Surrogate-model predictions

compound  theory  remark  work of separation W_sep [J m-2]
Zn(0001) on top of Sc-terminated ScB2(0001) (aluminium diboride structure)  ML-r²SCAN+rVV10  this method has passed no lab check, and failed one on pairs that react  2.42
W(100) [Im-3m]/BaS(100) [Fm-3m] stack  ML-r²SCAN+rVV10  this method failed a lab check: work of separation  1.43